Crystal & Symmetry & System & Method & Remark & Ionization energy [eV] \\
\hline
monoclinic O1 Se2 Sm2 & P2$_1$/c & (100) facet, from the bulk band edges & ML-r2SCAN & 4f levels left out & 5.04 \\